ML-r2SCAN predicts that La2Mo3O12 in C2/c (remark: without LO-TO splitting) has a highest phonon wavenumber at q = 0 (without LO–TO splitting) of 940 cm-1.
ML-r2SCAN gives Ag₃PS₄ in Pmn2₁ (remark: without LO-TO splitting) a highest phonon wavenumber at q = 0 (without LO–TO splitting) of 527 cm-1.
ML-r2SCANh predicts that SrSnTeO₆ in P312 (remark: without LO-TO splitting) has a highest phonon wavenumber at q = 0 (without LO–TO splitting) of 693 cm-1.
ML-r2SCAN+rVV10 gives Sr₂CdC₂F₁₀ in Pnma (remark: without LO-TO splitting) a highest phonon wavenumber at q = 0 (without LO–TO splitting) of 1275 cm-1.
ML-r2SCAN gives Zr12Zn7Bi7Sb7O30 in P4/nmm (remark: without LO-TO splitting) a highest phonon wavenumber at q = 0 (without LO–TO splitting) of 718 cm-1.
ML-r2SCAN predicts that Ti₄CrAu₃ in P4/mmm (remark: without LO-TO splitting) has a highest phonon wavenumber at q = 0 (without LO–TO splitting) of 289 cm-1.
ML-r2SCAN+U predicts that MnLiCoF₆ in P-31c (remark: without LO-TO splitting) has a highest phonon wavenumber at q = 0 (without LO–TO splitting) of 538 cm-1.
ML-r2SCAN+rVV10 gives Ag2InAlSeS3 in P4mm (remark: without LO-TO splitting) a highest phonon wavenumber at q = 0 (without LO–TO splitting) of 458 cm-1.